## Ba3CaCo4O9 [I4cm, #108]
ML-HSE06 results
ion-clamped dielectric constant: 4.9

## Sc3Ta3Al7Fe9 [P-4m2, #115]
ML-r2SCAN results
compression modulus: 123 GPa